Rough figures, taken from calculations and perturbed at random.

In the case of diffusion of tellurium-site chlorine via tellurium vacancies in zinc-blende cadmium telluride (triply positive) (remark: The guest and the vacancy have formal charges of one sign, so they may repel, and be kept together only by the definition; The lowest form's or the saddle's largest moves, in the smaller cell and then in HSE06, add up to over 0.8 Å, so HSE06's value is less sure), the migration barrier in all three dimensions from approximate DFT-r2SCAN is about 0.75 eV.
Within the approximate DFT-r2SCAN approximation, the migration barrier in all three dimensions for vanadium migration by the vacancy mechanism in TiC (Fm-3m, rock-salt, on Ti's site, paired with a vacancy of Ti) (remark: The search reached its limit of time before it had tried every likely hop, so a lower path is likelier than usual; The C atoms round a vacancy of Ti can bond to each other in many ways, of which a search meets only some) takes the value 5.35 eV.
Approximate DFT-HSE06 | Mg migration by the interstitial mechanism in CdTe (F-43m, zinc-blende, charge +2) | migration barrier in all three dimensions | about 0.5 eV
In this work, the migration barrier in all three dimensions for diffusion of gallium-site iron via gallium vacancies in zinc-blende gallium arsenide (triply negative, unpaired electrons: 5) at the approximate DFT-r2SCAN level is 1.9 eV.
The approximate DFT-r2SCAN data give the migration barrier along [0 0 1] for migration of the zinc interstitial in zircon-type ZrSiO4 (doubly positive) as about 0.13 eV.
For migration of the lithium interstitial in α-quartz germanium dioxide (singly positive), the migration barrier along [0 0 1] expected from approximate DFT-r2SCAN is 0.55 eV.
Approximate DFT-r2SCAN | migration of the cobalt interstitial in wurtzite gallium nitride (singly positive, unpaired electrons: 2) | 2D migration barrier in the (0 0 1) plane | 0.6 eV
